Task: estimate the ML-HSE06 + SOC result for Ga0.25In0.75P/In0.3125Al0.6875As0.875P0.125 on a (110) GaAs0.625Sb0.375 substrate (remark: this method failed a lab check).
Answer: valence-band offset (In0.75Ga0.25P minus In0.3125Al0.6875As0.875P0.125) -0.07 eV

Task: estimate the ML-HSE06 + SOC result for In0.125Al0.125Ga0.75As/ZnSe0.8125Te0.1875 on GaSb(001) (remark: this method failed a lab check).
Answer: valence-band offset (In0.125Al0.125Ga0.75As minus ZnSe0.8125Te0.1875) 0.56 eV

Q: What does ML-HSE06 + SOC give for In0.75Ga0.25P/Hg0.0625Zn0.9375Se0.9375Te0.0625 on GaAs(001) (remark: this method failed a lab check)?
A: The valence-band offset (In0.75Ga0.25P minus Hg0.0625Zn0.9375Se0.9375Te0.0625) is 0.25 eV.

Q: What does ML-HSE06 + SOC give for MgS0.125Se0.0625Te0.8125/InSb on a (001) CdTe substrate (remark: this method failed a lab check)?
A: The valence-band offset (MgS0.125Se0.0625Te0.8125 minus InSb) is -1.40 eV.

Task: estimate the ML-HSE06 + SOC result for Si/Si0.78125Ge0.15625Sn0.0625 on Si(001) (remark: this method failed a lab check).
Answer: valence-band offset (Si minus Si0.78125Ge0.15625Sn0.0625) -0.42 eV

Task: estimate the ML-HSE06 + SOC result for Si/Si0.0625Ge0.84375Sn0.09375 on Si0.46875Ge0.53125(001) (remark: this method failed a lab check).
Answer: valence-band offset (Si minus Si0.0625Ge0.84375Sn0.09375) -0.93 eV

Q: What does ML-HSE06 + SOC give for In0.125Al0.0625Ga0.8125As/In0.625Al0.25Ga0.125P on a (110) GaAs substrate (remark: this method failed a lab check)?
A: The valence-band offset (In0.125Al0.0625Ga0.8125As minus In0.625Al0.25Ga0.125P) is 0.57 eV.

Task: estimate the ML-HSE06 + SOC result for Ga0.6875In0.3125Sb/InSb on a (110) GaSb substrate (remark: this method failed a lab check).
Answer: valence-band offset (In0.3125Ga0.6875Sb minus InSb) -0.24 eV

Q: What does ML-HSE06 + SOC give for Zn0.125Mg0.875Se0.875Te0.125/In0.5Ga0.5As0.5Sb0.5 on a (001) GaSb substrate (remark: this method failed a lab check)?
A: The valence-band offset (Zn0.125Mg0.875Se0.875Te0.125 minus In0.5Ga0.5As0.5Sb0.5) is -1.64 eV.

Q: What does ML-HSE06 + SOC give for In0.1875Al0.125Ga0.6875As/Al0.9375Ga0.0625P0.625Sb0.375 on GaAs(001) (remark: this method failed a lab check)?
A: The valence-band offset (In0.1875Al0.125Ga0.6875As minus Al0.9375Ga0.0625P0.625Sb0.375) is 0.04 eV.

Task: estimate the ML-HSE06 + SOC result for In0.1875Al0.8125As0.375Sb0.625/AlSb0.8125P0.1875 on a (001) InP substrate (remark: this method failed a lab check).
Answer: valence-band offset (In0.1875Al0.8125As0.375Sb0.625 minus AlP0.1875Sb0.8125) 0.01 eV

Task: estimate the ML-HSE06 + SOC result for Ga0.5In0.5P/GaP on a (001) GaAs substrate (remark: this method failed a lab check).
Answer: valence-band offset (In0.5Ga0.5P minus GaP) -0.18 eV

Task: estimate the ML-HSE06 + SOC result for In0.125Ga0.875P/GaAs0.4375P0.5625 on GaAs(001) (remark: this method failed a lab check).
Answer: valence-band offset (In0.125Ga0.875P minus GaAs0.4375P0.5625) -0.17 eV

Q: What does ML-HSE06 + SOC give for AlP0.5Sb0.5/Si0.28125Ge0.71875 on GaAs(001) (remark: this method failed a lab check)?
A: The valence-band offset (AlP0.5Sb0.5 minus Si0.28125Ge0.71875) is -0.39 eV.

Q: What does ML-HSE06 + SOC give for Zn0.875Cd0.125S/ZnS0.25Se0.75 on ZnSe(001) (remark: this method failed a lab check)?
A: The valence-band offset (Zn0.875Cd0.125S minus ZnS0.25Se0.75) is -0.42 eV.

Task: estimate the ML-HSE06 + SOC result for In0.25Al0.5Ga0.25N/Ga0.875Al0.125N on a (10−10) In0.375Al0.625N substrate (remark: this method failed a lab check).
Answer: valence-band offset (In0.25Al0.5Ga0.25N minus Al0.125Ga0.875N) -0.09 eV

Task: estimate the ML-HSE06 + SOC result for In0.0625Al0.9375Sb/In0.3125Ga0.6875As0.1875Sb0.8125 on InAs(110) (remark: this method failed a lab check).
Answer: valence-band offset (In0.0625Al0.9375Sb minus In0.3125Ga0.6875As0.1875Sb0.8125) -0.33 eV

Q: What does ML-HSE06 + SOC give for In0.1875Al0.125Ga0.6875As/ZnSe on a (001) GaSb substrate (remark: this method failed a lab check)?
A: The valence-band offset (In0.1875Al0.125Ga0.6875As minus ZnSe) is 0.71 eV.

Q: What does ML-HSE06 + SOC give for InP0.9375As0.0625/InP0.125As0.875 on a (001) InP substrate (remark: this method failed a lab check)?
A: The valence-band offset (InAs0.0625P0.9375 minus InAs0.875P0.125) is -0.48 eV.

Q: What does ML-HSE06 + SOC give for GaSb0.875As0.125/In0.0625Ga0.9375P0.0625Sb0.9375 on a (001) GaSb substrate (remark: this method failed a lab check)?
A: The valence-band offset (GaAs0.125Sb0.875 minus In0.0625Ga0.9375P0.0625Sb0.9375) is 0.00 eV.

Q: What does ML-HSE06 + SOC give for Sn0.125Ge0.875/Cd0.1875Zn0.8125Se on a (001) Ge substrate (remark: this method failed a lab check)?
A: The valence-band offset (Ge0.875Sn0.125 minus Zn0.8125Cd0.1875Se) is 1.64 eV.

Task: estimate the ML-HSE06 + SOC result for Ni/GaAs0.0625P0.4375Sb0.5 on a (110) Ge substrate (remark: this method failed a lab check).
Answer: valence-band offset (Ni minus GaAs0.0625P0.4375Sb0.5) -0.70 eV

Q: What does ML-HSE06 + SOC give for Al0.9375In0.0625As/In0.5625Ga0.4375As0.625P0.375 on a (001) AlP substrate (remark: this method failed a lab check)?
A: The valence-band offset (In0.0625Al0.9375As minus In0.5625Ga0.4375As0.625P0.375) is -0.49 eV.

Task: estimate the ML-HSE06 + SOC result for GaAs0.125P0.875/Si0.09375Ge0.90625 on In0.525Ga0.475P(001) (remark: this method failed a lab check).
Answer: valence-band offset (GaAs0.125P0.875 minus Si0.09375Ge0.90625) -0.71 eV